Crystal & Method & Remark & Schottky barrier height for electrons [eV] \\
\hline
Nb$_2$B$_3$(010) (Cmcm) contact on AlSb(110) (F-43m) & ML-r²SCAN+rVV10 with HSE06 band edges & this method failed a lab check & 1.1 \\
RuO$_2$(100) (P4$_2$/mnm) contact on BeSiN$_2$(100) (Pna2$_1$) & ML-r²SCAN+rVV10 with HSE06 band edges & this method failed a lab check & 4.6 \\
Co$_2$MnSi(111) (Fm-3m) contact on In$_5$Cl$_9$(01-12) (R-3c), coincidence cell 2 & ML-r²SCAN+rVV10 with HSE06 band edges & this method failed a lab check & 0.9 \\
Al(111) (Fm-3m) contact on KH(100) (Fm-3m) & ML-r²SCAN+rVV10 with HSE06 band edges & this method failed a lab check & 1.5 \\
R-3m Bi(0001) on Pnma InSbS3(001) & ML-r²SCAN+rVV10 with HSE06 band edges & this method failed a lab check & 0.1 \\
BaMoO$_3$(100) (Pm-3m) contact on Ba$_2$ZrS$_4$(001) (I4/mmm) & ML-r²SCAN+rVV10 with HSE06 band edges & this method failed a lab check & -0.4 \\
Mg(0001) (P6$_3$/mmc) contact on V$_2$O$_5$(001) (P2$_1$/m) & ML-r²SCAN+rVV10 with HSE06 band edges & this method failed a lab check & 0.2 \\
P-6m2 MoP(0001) on Fd-3m MgAl2O4(111) & ML-r²SCAN+rVV10 with HSE06 band edges & this method failed a lab check & 2.4 \\
ErAs(100) (Fm-3m) contact on AgScO$_2$(01-12) (R-3m) & ML-r²SCAN+rVV10 with HSE06 band edges & this method failed a lab check; 4f levels left out & 1.0 \\
Mg(0001) (P6$_3$/mmc) contact on SiO$_2$(101) (P4$_1$2$_1$2) & ML-r²SCAN+rVV10 with HSE06 band edges & this method failed a lab check & 2.2 \\
Pt(111) (Fm-3m) contact on Sr$_3$Ti$_2$O$_7$(001) (I4/mmm) & ML-r²SCAN+rVV10 with HSE06 band edges & this method failed a lab check & 1.0 \\
Fm-3m Ag(110) on I-42d CuBSe2(110) & ML-r²SCAN+rVV10 with HSE06 band edges & this method failed a lab check & 1.4 \\